Rough figures, taken from calculations and perturbed at random.

At the approximate r²SCAN (Ansatz, on a learned potential's structure, mesh ang: 45) level, the segregation energy normalized by the number of defects for a Σ19(116) grain boundary in W with B at interstitial site 2 is about -3.79 eV.
Approximate r²SCAN+rVV10 with HSE06 band edges | single-layer GaS on a Cr(110) electrode (remark: this method failed a lab check: a barrier's change between two contacts, against spectra) | EF − Ev at the interface | 2.25 eV
For reference, the approximate r2SCAN meta-GGA 3D migration energy barrier Em for interstitial He diffusion in W (Im-3m, bcc) is about 0.2 eV.
The approximate r²SCAN+rVV10 with HSE06 band edges VBM of TiCoSb relative to BaSrTi2O6 for the F-43m TiCoSb(110)/I4mm BaSrTi2O6(100) [perovskite (110)] heterointerface is 2.6 eV.
Note that the approximate r2SCAN meta-GGA interface segregation energy E_seg with respect to bulk Ge for Pb_Ge at the GaAs/Ge(001) heterointerface (0.78×10¹⁴ per cm²) is -0.22 eV.
If you need the segregation energy normalized by the number of defects for a Σ9(114) grain boundary in Mo with O at interstitial site 1 and C at interstitial site 3, approximate r²SCAN (VASP, on a learned potential's structure, cutoff ev: 450, mesh ang: 32, semicore: True) gives -1.88 eV.
What does approximate r2SCAN meta-GGA give for the dopant energy on the P sublattice deep inside In0.5Al0.5P, relative to the primary interface site of the In0.5Al0.5P/In0.5Ga0.5P(001) heterojunction with an interfacial Te_P defect (1.55×10¹⁴ per cm²)? 0.12 eV.
Evaluating the VBM of SnWO4 relative to AgTcO4 for Pnna SnWO4(110) on I41/a AgTcO4(101) with approximate r²SCAN+rVV10 with HSE06 band edges gives 1.5 eV.
Modelling interstitial B diffusion in HfSiO4 (I41/amd, zircon-type, 3+ charge state) with approximate r2SCAN meta-GGA, one finds that the 3D migration energy Em (upper bound) is 2.45 eV.
The approximate HSE06 hybrid DFT functional places the change in band lineup (Al0.25Ga0.75N minus GaN) for Te in place of N at the interface of Al0.25Ga0.75N on GaN(0001) (2.85×10¹⁴ per cm²) at about 0.12 eV.
Approximate HSE06 + spin-orbit coupling predicts the VBM of Hg0.625Mg0.375Te relative to CdTe for the HgMgTe (Hg content 62.5%)/CdTe heterojunction on CdTe(110) to be about 0.11 eV.
Note on migration of the S_N–Va_N pair in Si3N4 (P63/m, β-phase, 2+ charge state): 3D migration energy barrier Em with approximate HSE06 hybrid DFT is 5.6 eV.
